Machine-learning estimates, not calculations

We ran ML-predicted HSE06 on B on C's site next to interstitial Co in 3C-SiC (F-43m) and found that its binding energy (positive if they attract) (B_C(0) + Co_i(+2) → B_C–Co_i(+2)) is 1.4 eV.